Estimates, from a fitted model

Each compound, then its ML-estimated band gap [eV]
Br₅KPb₂ is 3.47
BiCdSbSe₅ is 0.90
KPr₀.₀₅Lu₀.₉₅S₂ is 3.96
CeNdS₃ is 1.34
CuAuS₀.₄Se₃.₆ is 0.69
Sr(DyS2)2 (I-42d) is 2.86
Co₀.₈Sn₀.₂O is 1.75
LiO₁₂SmV₄ is 2.71
Fe₂Ba₀.₅₇Zn₀.₄₃O₄ is 2.24
Ba1.42Eu0.001F0.579I (Pnma) is 1.92
CdCr₁.₆Al₀.₄S₄ is 1.71
Sr₂Ca₂Y₀.₂₄B₃.₇₆O₁₀ is 6.32
CoO₆Pt₃ is 0.98
FeO₂Sb is 1.41
Ge₄In₂Rh₄Sr is 0.42
AgGaSe₄Sn is 1.57
Sr0.2Ca0.8CuP (P63/mmc) is 1.56
CsPbBr₂.₆Cl₀.₄ is 2.42
IrO₆TeZn is 1.18
CrGeS3 is 1.39
Lu0.78Er0.22VO4 (I41/amd) is 3.69
Yb₀.₉₂Eu₀.₀₈I₃ is 2.43
Ho₁.₅Y₁.₅Mg₀.₅SiS₇ (#173) is 2.66
Be₃HgLa₆S₁₃ is 2.78
CdBr₁.₇₅Cl₀.₂₅ is 4.59
Yb3I10Cl3 is 2.03
Ag₂Bi₂SSe₃ is 0.56
As₂HgSe₄ is 1.45
MoP₃Si₃ (#8) is 1.19
MoS₁.₇Se₀.₃ is 1.85
Pr2Ir2S7 is 1.16
TlCr₅Se₇.₉S₀.₁ is 0.67